Mg3CoPd2Sn3 (P-62m)
functional: ML-DFT (r2SCAN)
shear modulus: 36 GPa

NiMnTiO4 (P4322, #95)
functional: ML-r²SCAN+U
shear modulus: 63 GPa

Ca2Ru3As5 (C2, #5)
functional: ML-DFT (r2SCAN)
shear modulus: 42 GPa

MgCoS2 (P4/m, #83)
functional: ML-r²SCAN+U
shear modulus: 18 GPa